Machine-learning estimates for known or invented materials (not calculations)

Task: estimate the ML-r²SCAN result for amorphous La63Pb37 oxide (remark: a learned potential made the glass).
Answer: zero-frequency dielectric constant 22

Task: estimate the ML-r²SCAN result for amorphous Ga16As11Ti73 (remark: a learned potential made the glass).
Answer: zero-frequency dielectric constant 18

Q: What does ML-r²SCAN give for amorphous Al0.58Pb0.26Si0.16O1.45 (remark: a learned potential made the glass)?
A: The zero-frequency dielectric constant is 10.

Task: estimate the ML-r²SCAN result for amorphous SiZrOxNy (Si:Zr = 71:29, O:N = 50:50) (remark: a learned potential made the glass).
Answer: zero-frequency dielectric constant 11